Learned estimates of DFT results for known or invented materials (not first-principles results)

ML-DFT-r2SCAN gives the La₃OsO₇(130) surface (space group Cmcm, No. 63) a surface energy σ of 1.02 J m⁻². ML-DFT-r2SCAN predicts that the BeCdZn₂P₄(111̄) surface (space group Pc, No. 7) has a surface energy σ of 0.61 J m⁻². ML-DFT-PBEsol gives the Nb₂Cu₂Ag₂SnF₁₈(131) surface (space group Fmm2, No. 42) a surface energy σ of 0.13 J m⁻². ML-DFT-r2SCAN gives the C₁₆H₁₆CdN₆O₈(101) surface (space group Aea2, No. 41) a surface energy σ of 0.14 J m⁻².